Surrogate-model predictions

{"formula": "γ-Sr₂GeSe₄ (010) covered by cubic LaRu₂ (110)", "xc": "ML-estimated r2SCAN+rVV10", "remark": "this method failed a lab check: work of separation", "ideal work of separation [J/m2]": 1.36}
{"formula": "face-centered cubic Pt (110) covered by orthorhombic PtSi (101)", "xc": "ML-estimated r2SCAN+rVV10", "ideal work of separation [J/m2]": 4.19}
{"formula": "Cu3Au-type NbIr₃ (100) covered by hexagonal HfB₂ (112̄0)", "xc": "ML-estimated r2SCAN+rVV10", "ideal work of separation [J/m2]": 5}
{"formula": "orthorhombic BaI₂ (101) covered by trigonal SrMg₂N₂ (101̄1)", "xc": "ML-estimated r2SCAN+rVV10", "ideal work of separation [J/m2]": 0.28}
{"formula": "cubic NbO (100) covered by cubic CoSi (100)", "xc": "ML-estimated r2SCAN+rVV10", "ideal work of separation [J/m2]": 4.34}
{"formula": "tetragonal TaMoN (001) covered by W5Si3-type V₅Si₃ (100)", "xc": "ML-estimated r2SCAN+rVV10", "ideal work of separation [J/m2]": 2.79}
{"formula": "cubic MgPd (111) covered by hexagonal Ru₇B₃ (0001)", "xc": "ML-estimated r2SCAN+rVV10", "ideal work of separation [J/m2]": 3.3}
{"formula": "Cmcm Zr3AlN(021) on Fm-3m Cu(111)", "xc": "ML-estimated r2SCAN+rVV10", "ideal work of separation [J/m2]": 3.54}